Compound & Symmetry & Case & Method & Remark & Result \\
\hline
Tl2SnTe3 & P21/c & - & ML-r2SCAN & - & total (electronic + ionic) dielectric constant 30.8 \\
CoS8Ta4 & P6_3/mmc & - & ML-HSE06 & - & predicted band-gap energy 0.00 eV \\
a-Si$_{28.4}$B$_{7.6}$O$_{55.7}$N$_{8.3}$ & - & - & ML-r2SCAN with HSE06's shift & a learned potential made the glass; this method failed a lab check & predicted optical band gap E_g from the Tauc plot 6.23 eV \\
interface between Ni3Si and ZrO2 & - & - & ML-r2SCAN & a learned potential made the glass; this method failed a lab check & Φ_m,eff 4.27 eV \\
monolayer BiOI supported on Au(100) & - & - & ML-r2SCAN+rVV10 with HSE06 band edges & this method failed a lab check & n-type Schottky barrier height -0.31 eV \\
Pbam Ti9Se2(010) on I4/mmm Ba2ZrO4(001) & - & - & ML-r2SCAN+rVV10 with HSE06 band edges & this method failed a lab check & n-type Schottky barrier height 0.68 eV \\
Ca9Cu3AgTeO15 & P-1 & (-113) surface, from the bulk band edges & ML-r2SCAN & - & valence band maximum below the vacuum level 3.84 eV \\
NiPtSnO6 & P42nm & - & ML-r2SCAN+U & - & formation energy per atom -1.10 eV atom⁻¹ \\
GaNa2OSn4 & C2 & - & ML-r2SCAN & - & predicted band-gap energy 0.00 eV \\
amorphous Ta73Mg20Al7 oxide & - & - & ML-r2SCAN with HSE06's shift & a learned potential made the glass; this method failed a lab check & predicted optical band gap E_g from the Tauc plot 4.78 eV \\
(110) LaSe8Y6 surface & Fm-3m & - & ML-RPBE & - & RPBE-calculated hydrogen adsorption energy ΔE_H* -0.41 eV \\
AsKO5Ru & C2/c & - & ML-r2SCAN & - & effective hole mass 1.63 m_0 \\
film of MgI2(0001) (P-3m1) on Ba2SnO4(001) (I4/mmm) & - & - & ML-r2SCAN+rVV10 & this method failed a lab check & separation work 0.24 J m⁻² \\
SrSe(100) (Fm-3m) with a MgCN2(11-20) (R-3m) overlayer & - & - & ML-r2SCAN+rVV10 with HSE06 band edges & - & valence band step from SrSe to MgCN2 -1.12 eV \\
TlPb2(CO3)2F & P63/mmc & - & ML-r2SCAN and r2SCAN+rVV10 & - & electronic dielectric constant 4.06 \\
(0001) As3CsTh2 surface & P6_3/mmc & - & ML-PBEsol & - & specific surface energy 0.42 J m⁻² \\